Rough figures, taken from calculations and perturbed at random.

Question: For monolayer SnSe₂ stacked on monolayer HfS₂ (remark: this method failed a lab check: barrier for holes), what is the valence band offset of HfS₂ with respect to SnSe₂ in approximate r2SCAN+rVV10 with HSE06 band edges? Answer: about -0.4 eV.
The predicted valence band offset of BiClTe with respect to ZrNBr for monolayer ZrNBr stacked on monolayer BiClTe (remark: this method failed a lab check: barrier for holes), using approximate r2SCAN+rVV10 with HSE06 band edges, is 1.1 eV.
In the approximate r2SCAN+rVV10 with HSE06 band edges description of MoS2 on ZrS2 (remark: this method failed a lab check: barrier for holes), the valence band offset of ZrS₂ with respect to MoS₂ is about -0.71 eV.
The predicted valence band offset of GaS with respect to CdI₂ for monolayer CdI₂ stacked on monolayer GaS (remark: this method failed a lab check: barrier for holes), using approximate r2SCAN+rVV10 with HSE06 band edges, is -0.04 eV.
Question: For monolayer GeS stacked on monolayer ZrSe₃ (remark: this method failed a lab check: barrier for holes), what is the valence band offset of ZrSe₃ with respect to GeS in approximate r2SCAN+rVV10 with HSE06 band edges? Answer: about -0.51 eV.
Modelling monolayer MgBr₂ stacked on monolayer WSe₂ (remark: this method failed a lab check: barrier for holes) with approximate r2SCAN+rVV10 with HSE06 band edges, one finds that the valence band offset of WSe₂ with respect to MgBr₂ is about 2.96 eV.
Within approximate r2SCAN+rVV10 with HSE06 band edges, the valence band offset of CaFI with respect to MgI₂ for monolayer MgI₂ stacked on monolayer CaFI (remark: this method failed a lab check: barrier for holes) comes to about -0.49 eV.
Question: For monolayer WTeS stacked on monolayer MoS₂ (remark: this method failed a lab check: barrier for holes), what is the valence band offset of MoS₂ with respect to WTeS in approximate r2SCAN+rVV10 with HSE06 band edges? Answer: -0.16 eV.
